Machine-learning estimates, not calculations

When the V3B4 (001)/NdTe (100) interface is calculated with ML-predicted r2SCAN+rVV10, the separation work is 2.2 J m-2.
We ran ML-predicted r2SCAN+rVV10 on the Cu3TaTe4 (100)/WSe2 (0001) interface and found that its separation work is 0.4 J m-2.
When the V3Si (111)/Ag (111) interface is calculated with ML-predicted r2SCAN+rVV10, the separation work is 2.5 J m-2.
When I41md TaP(101) on P-6m2 WC(10-10) is calculated with ML-predicted r2SCAN+rVV10, the separation work is 3.3 J m-2.
When the Al-terminated Ti2AlN (0001) (211 MAX structure)/Ru (0001) interface is calculated with ML-predicted r2SCAN+rVV10 (remark: this method has passed no lab check, and failed one on pairs that react), the ideal work of separation (W_sep) is 4.4 J m-2.
When the LaGa2 (10-11)/Au (110) interface is calculated with ML-predicted r2SCAN+rVV10, the separation work is 2.6 J m-2.
When the Ta2C (0001)/NiSb2 (010) interface is calculated with ML-predicted r2SCAN+rVV10, the separation work is 2.8 J m-2.
We ran ML-predicted r2SCAN+rVV10 on the NdS (100)/GeS (100) interface (remark: this method failed a lab check: work of separation) and found that its separation work is 0.9 J m-2.